ML-r2SCAN meta-GGA predicts that a dilute Ba solute in Ru (space group Pm-3n) has a solution energy E_sol (elemental solute reference) of 6.1 eV.
ML-HSE06 + spin-orbit coupling gives orthorhombic MgGeSbP (space group No. 24) an effective hole mass of 0.3 m_e.
ML-HSE06 + spin-orbit coupling gives the interface of In0.625Al0.375As0.6875Sb0.3125 with AlP (substrate: InAs(001)) (remark: this method failed a lab check) a valence band discontinuity ΔE_v (positive if higher in In0.625Al0.375As0.6875Sb0.3125) of 0.5 eV.
ML-r2SCAN meta-GGA predicts that Ca3PtO6 (space group R-3) has a ħω_p of 0.8 eV.